Neural-network predictions for real and hypothetical materials (not calculations).

ML-HSE run on cesium chloride CsCl3 (space group Pnma, no. 62) finished: high-frequency dielectric constant ε∞ = 2.9
ML-HSE run on CaLaFeVO6 (space group P-1) finished: high-frequency dielectric constant ε∞ = 5.4
ML-HSE run on cesium strontium mercury iodide Cs2SrHgI6 (space group P-1, no. 2) finished: high-frequency dielectric constant ε∞ = 3.6
ML-HSE06, on the structure from r²SCAN+U run on C14H16O (space group P-1) finished: high-frequency dielectric constant ε∞ = 2.8
ML-HSEsol run on Ba3LaAlSiO8 (space group Pc, no. 7) finished: high-frequency dielectric constant ε∞ = 3.3
ML-HSE run on gadolinium yttrium molybdenum oxide Gd2Y4Mo12O45 (space group P-1, no. 2) finished: high-frequency dielectric constant ε∞ = 3.3
ML-r²SCAN run on LaBi3AuNO10 (space group C2, no. 5) finished: high-frequency dielectric constant ε∞ = 5.2
ML-r²SCAN run on Ag16Cd7PdSi8Se24S8 (space group Cm, no. 8) finished: r2SCAN electronic dielectric constant = 7.8
ML-HSE run on CaMn2F10 (space group C2) finished: high-frequency dielectric constant ε∞ = 2.3
ML-r²SCAN run on sodium zirconium sulfide Na4Zr3S14 (space group C2/c, no. 15) finished: r2SCAN electronic dielectric constant = 5.4
ML-HSE run on BaHf(DyO3)2 (space group R-3c) finished: high-frequency dielectric constant ε∞ = 3.8
ML-r²SCAN+U and HSE06 run on Ca2MnSbO6 (space group P21/m, no. 11) finished: high-frequency dielectric constant ε∞ = 4.2
ML-r²SCAN+U and HSE06 run on Fe-langasite Sr3Fe3NbSi2O14 finished: high-frequency dielectric constant ε∞ = 3.5
ML-HSE run on copper titanium niobium oxide Cu3Ti2Nb2O12 (space group C2/m, no. 12) finished: high-frequency dielectric constant ε∞ = 5.8
ML-r²SCAN and r²SCAN+rVV10 run on YSbS4 (space group P21/c, no. 14) finished: high-frequency dielectric constant ε∞ = 7.2
ML-HSE run on Cu4MgFeGe2S8 (space group Amm2, no. 38) finished: high-frequency dielectric constant ε∞ = 6.6
ML-r²SCAN run on Ba3BeO3(O2) (space group P21, no. 4) finished: r2SCAN electronic dielectric constant = 3.5
ML-HSE run on Cd27Te23Se4 (space group F-43m, no. 216) finished: high-frequency dielectric constant ε∞ = 7.1
ML-r²SCAN run on strontium cadmium zinc sulfide Sr2CdZnS4 (space group I-42m, no. 121) finished: high-frequency dielectric constant ε∞ = 5.2
ML-HSE run on Sr2SnGeN4 (space group Pbam, no. 55) finished: high-frequency dielectric constant ε∞ = 5.4
ML-r²SCAN run on La6O8(O2) (space group P-1, no. 2) finished: high-frequency dielectric constant ε∞ = 4.2
ML-HSE run on Sb7Te4AsO24 (space group P-1, no. 2) finished: high-frequency dielectric constant ε∞ = 4.2
ML-r²SCAN run on LiH2PO2 (space group C2/m, no. 12) finished: high-frequency dielectric constant ε∞ = 2.3
ML-HSE run on Ag3NbTe4 (space group P4122) finished: high-frequency dielectric constant ε∞ = 8
ML-HSE run on Pb2MnTeO6 (space group Fm-3m) finished: high-frequency dielectric constant ε∞ = 5.3
ML-r²SCAN run on Ba3SrNb2O9 (space group P-3m1) finished: r2SCAN electronic dielectric constant = 4.3
ML-HSE06+D3 run on Tm3In5O12 (space group Ia-3d) finished: high-frequency dielectric constant ε∞ = 3.9
ML-HSE run on LiVO(AsO4) (space group P21/m, no. 11) finished: high-frequency dielectric constant ε∞ = 3.6
ML-HSE run on LaNiB3O7 (space group P42/nbc) finished: high-frequency dielectric constant ε∞ = 3.6
ML-HSE run on sodium tantalum sulfide NaTaS2 (space group P-6m2, no. 187) finished: high-frequency dielectric constant ε∞ = 10
ML-HSE run on Na32Mn7NbO32 (space group Cm) finished: high-frequency dielectric constant ε∞ = 3.0
ML-r²SCAN run on thallium lead neptunium selenide Tl3Pb2NpSe6 (space group C2/m, no. 12) finished: r2SCAN electronic dielectric constant = 12